Machine-learning estimates, not calculations

With ML-predicted HSE06, we obtain for Br interstitial carrying total charge +3 in ZnS (F-43m) (zinc-blende) a migration energy of 1.26 eV. With surrogate HSE06, we obtain for Br(O) diffusing via V(O) in the +3 charge state in HfSiO4 (zircon-type) a hopping barrier for long-range diffusion of 3.06 eV. With surrogate r2SCAN, we obtain for P migration by the vacancy mechanism in TiO2 (I41/amd) (anatase, on O's site, paired with a vacancy of O, charge +1) a diffusion barrier of 2.04 eV. Calculations on diffusing Pt interstitials [+2] in Si3N4 (P63/m) (β-phase) with surrogate HSE06 yield a migration barrier of 0.74 eV. Calculations on Bi interstitial in charge state -1 in Y2O3 (Ia-3) (bixbyite) with ML-predicted r2SCAN yield a diffusion barrier of 1.33 eV. With ML-predicted HSE06, we obtain for C migration by the interstitial mechanism in ZnTe (F-43m) (zinc-blende, charge -1) a diffusion barrier of 0.75 eV. Calculations on the interstitial Pd atom in the +1 charge state in BN (hexagonal) with ML-predicted r2SCAN yield a migration enthalpy of 0.21 eV. Calculations on interstitial P diffusion in GaN (P63mc) (wurtzite, charge +5) with ML-estimated HSE06 yield an activation energy for migration of 2.46 eV. With estimated r2SCAN, we obtain for the interstitial Ag atom [+2] in In2O3 (Ia-3) (bixbyite) a migration barrier of 0.77 eV. With ML-r2SCAN, we obtain for W_int with charge +4 in monoclinic ZrO2 a migration energy of 2.51 eV. With ML-predicted r2SCAN, we obtain for Ag interstitial in the +2 charge state in MoS2 (P63/mmc) (bulk 2H) a long-range migration barrier of 0.64 eV. With ML-predicted HSE06, we obtain for B migration by the interstitial mechanism in GeO2 (P3121) (α-quartz, charge +1) a kinetic barrier to long-range diffusion of 1.61 eV. Calculations on interstitial Cu in the -1 charge state in wurtzite BeO with ML-r2SCAN yield a diffusion barrier of 0.68 eV. With ML-estimated HSE06, we obtain for Fe atom at an interstitial site carrying total charge +2 in litharge-type SnO a diffusion barrier of 0.64 eV. Calculations on interstitially diffusing Ge in charge state +4 in α-quartz SiO2 with ML-estimated r2SCAN yield a long-range migration barrier of 0.56 eV. Calculations on Ru migration by the interstitial mechanism in Al2O3 (R-3c) (corundum, charge +4) with surrogate r2SCAN yield a rate-limiting migration barrier of 4.59 eV.